AuAsO4 [C2/c, #15] by ML-r²SCAN -> static εr 5.89
Li2CuSCl2O3F2 [P1] by ML-HSE06 -> estimated band gap 3.66 eV
Cu2CdTiTe4 [P4/mmm, #123] by ML-r2SCAN0 (remark: without LO-TO splitting) -> highest-frequency Γ mode without LO–TO splitting 271 cm^-1
glassy titanium tantalum zinc oxide (Ta/(Ti+Ta+Zn) = 0.28, Zn/(Ti+Ta+Zn) = 0.13) by ML-r2SCAN+rVV10 (remark: a learned potential made the glass) -> E 108 GPa
Y3Sc2Mn18Al22Pd3 [R3m, #160] by ML-r²SCAN -> bulk modulus 90 GPa
LaPd2PtB [P4mm, #99] by ML-r²SCAN -> shear modulus G 47.3 GPa
NiVTcO7 [R-3, #148], interstitial Ni diffusion, ion charge: 1, path: the easiest by ML-r2SCAN on a learned potential's paths -> diffusion barrier 1.42 eV
TaMnTeSe2 [P6_3/mmc, #194] by ML-HSE06 -> estimated band gap 0.00 eV
Pa-3 RuSe2(100) on P-421m BaTe3(001) by ML-r2SCAN+rVV10 with HSE06 band edges -> band offset VBM(RuSe2) − VBM(BaTe3) -0.01 eV
Y2Rh3Mg2 [R-3m], neutral Y vacancy, Y-rich by ML-r²SCAN -> ΔEf 3.52 eV
FeNi2Pd9 [P4/mmm, #123] by ML-r²SCAN -> room-temperature resistivity 7.5 uOhm cm
Nb(110) in contact with BeO(10−10) by ML-r2SCAN+rVV10 with HSE06 band edges -> φBn 4.82 eV
Si/Si0.0625Ge0.84375Sn0.09375 interface, (001) orientation, at the in-plane lattice constant of Si0.5Ge0.5 by ML-HSE06 + spin-orbit coupling (remark: this method failed a lab check) -> band offset CBM(Si0.0625Ge0.84375Sn0.09375) − CBM(Si) 0.58 eV
Fe3Si/AlGaAs2(001) interface by ML-r²SCAN -> interface energy 2.14 J/m^2
Sr5Sb4O15 [P-3m1] by ML-r2SCANh (remark: without LO-TO splitting) -> highest-frequency Γ mode without LO–TO splitting 836 cm^-1
KInBr4 [Pnna, #52] by ML-r2SCAN+rVV10 (remark: without LO-TO splitting) -> highest-frequency Γ mode without LO–TO splitting 236 cm^-1